Output of a DFT surrogate for materials that may not exist (not calculations)

formula, method, remark, E_form [eV per atom]
a-AgInAl (atomic ratio Ag:In:Al = 67:17:16), ML-r²SCAN+rVV10, a learned potential made the glass, 0.0